The following values are all machine-learning estimates of the named functional's results, rather than calculations or measurements. Some random noise has been added.

The film-substrate work of separation (including relaxation, with the impurity remaining on the surface where it is more stable) that surrogate r2SCAN+rVV10 assigns to Cd(0001)/Al-ended AlB2(0001) (aluminium diboride structure) with S at 1 monolayer coverage between film and substrate (remark: this method has passed no lab check, and failed one on pairs that react) is 0.7 J/m2.
The surrogate r2SCAN+rVV10 number for the work of separation after relaxation of CoAl(110) bonded to TaN(11-20) (ε-TaN structure) with Mn at 1/3 monolayer coverage in between (remark: this method has passed no lab check, and failed one on pairs that react) is about 2.75 J/m².
According to surrogate r2SCAN, the relaxed separation work (lower of the values for leaving the impurity on the film or on the substrate) for Ru(0001) deposited over 10.1 atoms of S per square nanometre on CaF2(111) (fluorite structure) (remark: not checked against measurements) equals about 0.1 J/m².
Q: What is the surrogate r2SCAN+rVV10 relaxed work of separation (cost per unit area of detaching the film, with the impurity on the more favourable face) for an interface holding 8.3 atoms of N per square nanometre between CuPd(110) and bixbyite-type In2O3(110) (remark: this method failed a lab check: a work of adhesion's change between two substrates)? A: 0.7 J/m2.
With exchange and correlation described by surrogate r2SCAN+rVV10, the work of separation after relaxation for Tl(0001) deposited over F at an areal density of 11.1 nm^-2 on Fe2P-type Pd2Si(0001) (remark: this method has passed no lab check, and failed one on pairs that react) is about 0.9 J/m².
For the TiAl(101)-on-Al-ended Ti2AlN(0001) (211 MAX structure) interface carrying F at 3/4 monolayer coverage (remark: this method has passed no lab check, and failed one on pairs that react), the interfacial work of separation expected from surrogate r2SCAN+rVV10 is about 0.8 J/m2.
The surrogate r2SCAN prediction for the interfacial work of separation of Au(111) on RuO2(100) (rutile structure) with an amount of Cr equivalent to 1/2 ML trapped beneath the film (remark: not checked against measurements) is about 1.1 J/m2.
Result for Ca(111)/Al-ended V2AlC(0001) (211 MAX structure) with O at a coverage of 0.86 ML between film and substrate (remark: this method has passed no lab check, and failed one on pairs that react), surrogate r2SCAN+rVV10 level, interfacial work of separation (both surfaces relaxed, impurity retained by the one that binds it more strongly): 1.05 J/m².
We consider O-ended delafossite-type PtCoO2(0001) covered first with F at an areal density of 9.0 nm^-2 and then with Tl(0001) (remark: not checked against measurements), for which the surrogate r2SCAN work of separation is 1.4 J/m².
Using surrogate r2SCAN, we find that the work of separation (relaxed, with the impurity staying on whichever surface gives the lower energy) for a film of Mg(0001) on TiB(210) (FeB structure) with 8.9e14 atoms/cm² of O at the interface (remark: not checked against measurements) is about 1.18 J/m2.
In this work, the work of separation after relaxation for an interface holding 0.57 ML of Cl between Sb(0001) and WO2(111) (tugarinovite structure) (remark: this method has passed no lab check, and failed one on pairs that react) at the surrogate r2SCAN+rVV10 level is 0.5 J/m².
This section concerns the Sb(0001)/wurtzite-type AlN(11-20) interface after the addition of O impurities at 2.8e14 cm⁻² (remark: this method failed its lab check), whose relaxed interfacial work of separation in surrogate r2SCAN+rVV10 is 1.60 J/m².
[surrogate r2SCAN+rVV10] The relaxed separation energy per unit area for B-type pentoxide-type Nb2O5(111) covered first with 13.9 F atoms per square nanometre and then with Ru(0001) (remark: this method failed a lab check: a work of adhesion's change between two substrates) is 0.6 J/m².
Within the surrogate r2SCAN approximation, the work of separation (relaxed separated slabs minus the joined interface, per unit area, with the impurity on its preferred side) for the interface between Rh(001) and Ga2O3(11-20) (corundum structure) containing N at a coverage of 0.82 ML (remark: not checked against measurements) takes the value 0.2 J/m2.
